Estimated by a model fitted to DFT

Calculations on the 0 state of Ti_Si + V_Si complex in Si (space group Fd-3m) (diamond-cubic) with ML-predicted HSE06 yield a diffusion barrier of 1.87 eV.